{"formula": "Pd6 Sc1 Zn5", "sg": "Cmmm", "xc": "ML-r²SCAN", "width of the hyperbolic frequency range [eV]": 0.000}
{"formula": "Hf2 N1 Sc2 Ti2", "sg": "I4/mmm", "xc": "ML-r²SCAN", "width of the hyperbolic frequency range [eV]": 0.000}
{"formula": "Hf2 Ti1 Zn1", "sg": "P4/mmm", "xc": "ML-r²SCAN", "width of the hyperbolic frequency range [eV]": 0.000}
{"formula": "Ir8 O3 Pb5", "sg": "P4/mmm", "xc": "ML-r²SCAN", "width of the hyperbolic frequency range [eV]": 0.000}
{"formula": "Au2 Ge1 S1", "sg": "Cmcm", "xc": "ML-r²SCAN", "width of the hyperbolic frequency range [eV]": 0.001}
{"formula": "Ca3 Pt4 Sn2", "sg": "P2/m", "xc": "ML-r²SCAN", "width of the hyperbolic frequency range [eV]": 0.000}
{"formula": "RhInZn2", "sg": "R3m", "xc": "ML-r²SCAN", "width of the hyperbolic frequency range [eV]": 0.000}
{"formula": "Mn1 Zn2", "sg": "I4/mmm", "xc": "ML-r²SCAN", "width of the hyperbolic frequency range [eV]": 0.000}
{"formula": "Al1 Ca1 N1 Ta1", "sg": "P4̄m2", "xc": "ML-r²SCAN", "width of the hyperbolic frequency range [eV]": 0.178}
{"formula": "Zn7Ga4Al", "sg": "P-3m1", "xc": "ML-r²SCAN", "width of the hyperbolic frequency range [eV]": 0.000}
{"formula": "Ge3 Ir4 Ti1 Zr2", "sg": "R3̄m", "xc": "ML-r²SCAN", "width of the hyperbolic frequency range [eV]": 0.000}
{"formula": "Al2 Au4 Si3", "sg": "C2/m", "xc": "ML-r²SCAN", "width of the hyperbolic frequency range [eV]": 0.000}